Machine-learning estimates, not calculations

When Cu_i migration in Ge in Fd-3m (diamond-cubic, 2+ charge state) is calculated with ML-r²SCAN, the migration barrier is 0.16 eV.